Formula & Symmetry & Method & Imaginary part of the interband dielectric function at 3 eV \\
\hline
Mg3Zr2Sc4MnPt & P3m1 & ML-r²SCAN & 10.4 \\